Te (10-10) with an AlB2 (0001) overlayer
functional: ML-r²SCAN+rVV10
remark: this method failed a lab check
work of separation per unit area: 1.0 J m-2